Neural-network predictions for possibly hypothetical materials (not simulated directly).

Ca$_6$GaGe$_2$ [#71] by ML-r2SCAN -> plasma frequency 1.78 eV